Rough figures, taken from calculations and perturbed at random.

Here the E_bind ((V_La-V_O)′ from V_La′′′ + V_O••, isolated defects minus complex) for a vacancy of La next to a vacancy of O in rhombohedral LaAlO3 (R-3c) is given by approximate DFT-HSE06 as 1.33 eV.
The approximate DFT-HSE06 E_bind ((Ga_Ti-V_O)• from Ga_Ti′ + V_O••, isolated defects minus complex) for Ga on Ti's site next to a vacancy of O in rutile TiO2 (P42/mnm) (remark: sensitive to the host's soft mode) is 0.13 eV.
Entry for a lanthanum–oxygen divacancy (V_La–V_O) in hexagonal lanthanum oxide: approximate DFT-HSE06 E_bind ((V_La-V_O)′ from V_La′′′ + V_O••, isolated defects minus complex) = 1.8 eV.
As for a lithium-on-gallium substitution paired with a zirconium-on-gallium substitution (Li_Ga–Zr_Ga) in monoclinic gallium oxide, the E_bind ((Li_Ga-Zr_Ga)× from Li_Ga′ + Zr_Ga•, isolated defects minus complex) with approximate DFT-r2SCAN comes out at about 1.29 eV.
